Q: What does ML-r2SCAN with HSE06 band edges give for Si on Sb's site in Sr3Al3Ge2SbO14 in P321 (remark: further charges may be stable)?
A: The (0/-) level relative to the valence band maximum is 2.2 eV.

Task: estimate the ML-r2SCAN with hybrid band edges result for amorphous B0.7Dy0.3O1.5 on monolayer WS2 (remark: a learned potential made the glass; this method failed a lab check; 4f levels left out).
Answer: electron injection barrier 2.8 eV

Q: What does ML-r2SCAN+rVV10 with HSE06 band edges give for monolayer platinum diselenide contacted by silver(111) (remark: this method failed a lab check)?
A: The electron Schottky barrier is 0.7 eV.

Task: estimate the ML-DFT (r2SCAN) result for LiLaYTaO₆ in Pc, #7.
Answer: m_e* 4 m_0

Q: What does ML-r2SCAN+U give for paired Cu-on-Si and Si-on-Cu antisites in Cu₂SiO₄ in Fd3̄m, #227 (charge: 0)?
A: The defect formation energy E_form of a closely spaced antisite pair is 3.2 eV.

Task: estimate the ML-HSE06 on a learned potential's paths result for tellurium hopping between interstitial positions in copper tantalum telluride (Cu₃TaTe₄) in P4̄3m, #215 (path: the easiest).
Answer: activation energy for migration 0.5 eV

Q: What does ML-HSE06 + spin-orbit coupling give for the In₀.₃₁₂₅Al₀.₆₈₇₅As/In₀.₀₆₂₅Ga₀.₉₃₇₅N interface on a (0001) ZnO substrate (remark: this method failed a lab check)?
A: The band offset VBM(In₀.₃₁₂₅Al₀.₆₈₇₅As) − VBM(In₀.₀₆₂₅Ga₀.₉₃₇₅N) is 0.6 eV.

Task: estimate the ML-HSE06 + spin-orbit coupling result for the In₀.₃₇₅Ga₀.₆₂₅As/GaAs₀.₃₇₅Sb₀.₆₂₅ interface on a (001) In₀.₆₂₅Al₀.₃₇₅As substrate (remark: this method failed a lab check).
Answer: band offset VBM(In₀.₃₇₅Ga₀.₆₂₅As) − VBM(GaAs₀.₃₇₅Sb₀.₆₂₅) -0.4 eV

Q: What does ML-DFT (r2SCAN) give for Sr2NiWO6 in P21/c?
A: The isotopically pure average lattice thermal conductivity at 300 K (r2SCAN, BTE) is 3.2 W m⁻¹ K⁻¹.

Task: estimate the ML-DFT (r2SCAN) result for the (100) surface of W23OsRh48 in Pm.
Answer: surface energy per unit area 2.8 J m-2

Task: estimate the ML-hybrid DFT (HSE06) result for V_F in KLaAlBrF₆ in P1̄, #2 (remark: further charges may be stable).
Answer: (+/0) level relative to the valence band maximum 4.5 eV

Q: What does ML-DFT (r2SCAN) give for Ca₃Au on amorphous zirconia (remark: a learned potential made the glass; this method failed a lab check)?
A: The gate electrode EWF is 3.6 eV.